Estimates for ideal, clean interfaces

Calculations on Pmc21 ScAlN2(010) [wurtzite (10-10)] on P4/nmm Ba2OTe(001) with surrogate r²SCAN+rVV10 yield a work of interfacial separation of 1.29 J/m^2.
Calculations on an Amm2 BaTiO3(010)/P-1 Nb2Se9(010) stack with surrogate r²SCAN+rVV10 yield a work of interfacial separation of 0.67 J/m^2.
Calculations on a P-4m2 AlInP2(001) [zincblende (100)]/I4/mmm OsAl2(110) stack with surrogate r²SCAN+rVV10 yield a work of interfacial separation of 1.65 J/m^2.
With surrogate r²SCAN+rVV10, we obtain for a Fd-3m ZrW2(110)/Cmcm ScGe2(010) stack a work of interfacial separation of 4.23 J/m^2.
Calculations on P6/mmm YGa2(11-20) on P-3m1 PtTe2(0001) with surrogate r²SCAN+rVV10 yield a work of interfacial separation of 1.13 J/m^2.
Calculations on a Pm-3m ErMg(110)/Pm-3m SrZrO3(110) stack with surrogate r²SCAN+rVV10 (remark: this method failed a lab check: work of separation) yield a work of interfacial separation of 1.85 J/m^2.
With surrogate r²SCAN+rVV10, we obtain for a Fm-3m NaCl(100)/P21/c Ca3WO6(001) stack a work of interfacial separation of 0.99 J/m^2.
With surrogate r²SCAN+rVV10, we obtain for K(110) bonded to CaO(001) (remark: this method failed a lab check: a work of adhesion's change between two substrates) a work of separation (WoS) of 0.26 J/m^2.
Calculations on an I41/amd BaCu2O2(001)/I-4 ZnIn2Se4(100) stack with surrogate r²SCAN+rVV10 yield a work of interfacial separation of 0.79 J/m^2.
With surrogate r²SCAN+rVV10, we obtain for I-42d ZnGeP2(110) on Fd-3m C(110) a work of interfacial separation of 2.38 J/m^2.
Calculations on a C2/m Nb6C5(11-1)/P63/mmc Nb2AlC(0001) stack with surrogate r²SCAN+rVV10 yield a work of interfacial separation of 4.23 J/m^2.
Calculations on Pt3Sn(111) bonded to NiSi2(110) with surrogate r²SCAN+rVV10 (remark: this method has passed no lab check, and failed one on pairs that react) yield a work of separation (WoS) of 2.9 J/m^2.
Calculations on a Cmcm BaPd(010)/P63/mmc K3Bi(0001) stack with surrogate r²SCAN+rVV10 (remark: this method failed a lab check: work of separation) yield a work of interfacial separation of 0.39 J/m^2.
With surrogate r²SCAN+rVV10, we obtain for a C2/m NbAs2(20-1)/Cmcm AgCuS(100) stack (remark: this method failed a lab check: work of separation) a work of interfacial separation of 0.96 J/m^2.
Calculations on a P42/mnm GeO2(100)/Pnma BaCeO3(010) stack with surrogate r²SCAN+rVV10 yield a work of interfacial separation of 1.14 J/m^2.
Calculations on a Pmmn Ag3Sn(100)/Cmcm NiB(111) stack with surrogate r²SCAN+rVV10 yield a work of interfacial separation of 1.92 J/m^2.